Estimated by a model fitted to DFT

ML-estimated HSE06 gives S substituting for Se as a nearest neighbour of N occupying one Se site in zinc-blende ZnSe (space group F-43m) a binding energy of the pair in charge state -1 of 0.09 eV. ML-HSE06 predicts that the Fe_i defect paired with C substituting for Zr at nearest-neighbour distance in Hf0.5Zr0.5O2 in hafnia's polar orthorhombic form, with Hf and Zr in alternate (001) planes has a stabilization energy of the pair in C_Zr(-4) + Fe_i(0) → C_Zr–Fe_i(-4) of 2.1 eV. surrogate HSE06 gives an extra Li atom between lattice sites as a nearest neighbour of the Ca-on-Si substitution in quartz (SiO2) (space group P3221) a binding energy (positive if they attract) (between neutral defects) of 7.06 eV. estimated HSE06 gives one Li atom in place of a host Ga atom and an empty Ga lattice site on neighbouring sites in hexagonal GaN a binding energy (positive if they attract) (Li_Ga(0) + v_Ga(+1) → Li_Ga–v_Ga(+1)) of 1.85 eV. surrogate HSE06 gives Pt on C's site next to Te on Si's site in 4H-SiC a binding energy with pair and constituents neutral of 2.56 eV. ML-predicted HSE06 predicts that F substituting for O paired with interstitial Li in monoclinic HfO2 (space group P21/c) has a fixed-charge binding energy for F_O(+1) + Li_i(-1) → F_O–Li_i(0) of 0.62 eV. surrogate HSE06 gives fluorine on the oxygen site paired with molybdenum in place of one gallium atom in β-Ga2O3 an association energy for F_O(+1) + Mo_Ga(+3) → F_O–Mo_Ga(+4) of -1.34 eV. ML-HSE06 predicts that Si substituting for As as a nearest neighbour of a single Co interstitial in zinc-blende GaAs (space group F-43m) has a defect-pair binding energy for Si_As(-1) + Co_i(+1) → Si_As–Co_i(0) of 0.48 eV.